These calculated values have been blurred a little, so none is exact

We ran approximate hybrid DFT (HSE06) on the Al_Si-Ti_Hf complex in zircon-type HfSiO₄ and found that its pairing energy (isolated defects minus complex) for Al_Si⁺¹ + Ti_Hf⁰ -> (Al_Si–Ti_Hf)⁺¹ is 0.17 eV.
When the N_C-S_C complex in 4H-SiC is calculated with approximate hybrid DFT (HSE06), the pairing energy (isolated defects minus complex) for Fermi level at the valence band maximum is -1.1 eV.
When the N_O-Si_In complex in c-In₂O₃ is calculated with approximate hybrid DFT (HSE06), the pairing energy (isolated defects minus complex) for neutral defects is 1.34 eV.
We ran approximate hybrid DFT (HSE06) on the C_N-Si_B complex in h-BN (P6₃/mmc, no. 194) and found that its pairing energy (isolated defects minus complex) for neutral defects is 2.19 eV.
When the N_O-Sr_Hf complex in baddeleyite-type HfO₂ is calculated with approximate hybrid DFT (HSE06), the pairing energy (isolated defects minus complex) for N_O⁻¹ + Sr_Hf⁻² -> (N_O–Sr_Hf)⁻³ is -0.97 eV.
When the Be_Ga-Se_As complex in cubic GaAs is calculated with approximate hybrid DFT (HSE06), the pairing energy (isolated defects minus complex) for Be_Ga⁻¹ + Se_As⁺¹ -> (Be_Ga–Se_As)⁰ is 0.25 eV.
When C on Si's site next to a vacancy of Ge in zinc-blende SiGe (F-43m) (an ordered alloy) is calculated with approximate hybrid DFT (HSE06) (remark: C_Si–v_Ge(-2) can rearrange into a lower defect; C_Si(0) can rearrange into a lower defect; v_Ge(-3) can rearrange into a lower defect), the pairing energy (isolated defects minus complex) for Fermi level at the conduction band minimum is 0.07 eV.
When the Ge_La-Hᵢ complex in hexagonal La₂O₃ (P3̄m1, no. 164) is calculated with approximate hybrid DFT (HSE06) (remark: the host may rearrange around Ge_La–H_i(0)), the pairing energy (isolated defects minus complex) for neutral defects is 3.26 eV.
We ran approximate hybrid DFT (HSE06) on Bi on Si's site next to interstitial N in diamond cubic Si (Fd-3m) and found that its pairing energy (isolated defects minus complex) for Bi_Si⁺¹ + Nᵢ⁰ -> (Bi_Si–Nᵢ)⁺¹ is 0.68 eV.
When the C_N-Hf_Si complex in beta-Si₃N₄ (P6₃/m, no. 176) is calculated with approximate hybrid DFT (HSE06), the pairing energy (isolated defects minus complex) for C_N⁺¹ + Hf_Si⁰ -> (C_N–Hf_Si)⁺¹ is -0.15 eV.
When F on O's site next to a vacancy of O in cubic Y2O3 (Ia-3) is calculated with approximate hybrid DFT (HSE06), the pairing energy (isolated defects minus complex) for F_O⁺¹ + V_O⁰ -> (F_O–V_O)⁺¹ is 0.33 eV.
When the Be_Ga-Li_Ga complex in β-Ga₂O₃ (C2/m, no. 12) is calculated with approximate hybrid DFT (HSE06), the pairing energy (isolated defects minus complex) for Be_Ga⁻¹ + Li_Ga⁻² -> (Be_Ga–Li_Ga)⁻³ is -0.28 eV.
When the P_S-Ta_Mo complex in 2H-MoS₂ (P6₃/mmc, no. 194) is calculated with approximate hybrid DFT (HSE06), the pairing energy (isolated defects minus complex) for P_S⁻¹ + Ta_Mo⁻¹ + 2 h⁺ -> (P_S–Ta_Mo)⁰ is 0.15 eV.
We ran approximate hybrid DFT (HSE06) on the Al_Zr-Ga_Zr complex in baddeleyite (ZrO₂) and found that its pairing energy (isolated defects minus complex) for Al_Zr⁻¹ + Ga_Zr⁻¹ -> (Al_Zr–Ga_Zr)⁻² is -0.16 eV.
We ran approximate hybrid DFT (HSE06) on the Ca_Ga-Ge_Ga complex in wurtzite GaN (P6₃mc, no. 186) and found that its pairing energy (isolated defects minus complex) for Fermi level in the middle of the gap is 0.52 eV.
When the La_Ca-Fᵢ complex in α-CaF₂ is calculated with approximate hybrid DFT (HSE06), the pairing energy (isolated defects minus complex) for La_Ca⁺¹ + Fᵢ⁻¹ -> (La_Ca–Fᵢ)⁰ is 0.76 eV.